Estimates, from a fitted model

ML-estimated band gap [electronvolts]:
Co2Ge3O8: 3.15
MoSn3O6: 2.30
B0.95Ga0.05: 1.87
Rb2NaSc0.5La0.5I6: 3.10
Pr3WBr3O6: 3.27
CaAg0.6K0.4As: 1.02
Li6PbO5 (I4mm, no. 107): 3.38
Sc0.5Ho1.5Te3: 0.47
Mo0.94W0.06O2: 1.10
Sr0.95La0.05SnO3 (Pnma, no. 62): 4.39
H24CuN8Cl2: 3.66
Ag2Se3.96S0.04GeZn: 1.63
CaV2S2O3: 1.21
La3AgSnO7: 3.70
La2Al0.33Sb0.8P0.2S5: 2.14
KCr5PbO9: 2.06
Na2In4Te2Se5: 1.98
SrB2Ag4O6: 2.42
Na2TeI4: 1.68
K0.1Cs0.9PS2O8: 7.31
CaHf0.97V0.03O3: 4.66
CsTa0.6Nb2.4Se2O12: 3.51
In5Ge(PbS3)4: 1.88
Zr2Sn4Se7S: 0.92
Si5.4Sn0.6S7: 2.25
Fe2GeO3.9Te0.1: 2.11
Ca0.05Sr0.95Cl2: 7.40
Cs2NaSbBr6: 2.49
Ca0.9Sr0.1HfN2: 2.04
NaInSe1.82S0.18: 2.55
Ba0.1Sr0.9Ag2GeSe4: 1.41
Sr0.97Ba0.03CaSi (Pnma, no. 62): 1.21